Estimates, from a fitted model

Columns: ML-estimated atomic volume [Å³ per atom]; ML-estimated bulk modulus [GPa]
Cd0.7Ca0.3CrH2O5, 11.67, 47.3
Cs2BaNi3Sb2S10 (space group C2/m), 25.3, 27.7
ClCoH10Yb6, 13.11, 51
potassium tetrachlorochromate(II) (K2CrCl4), 27.7, 19.3
Ba2HgCl2O2, 22.7, 50
Cs7In4Se8 (space group C2/c), 38.0, 17.2
GeH10Ni5, 6.61, 117
Li4Cu0.86Ni0.14TeO6, 9.40, 92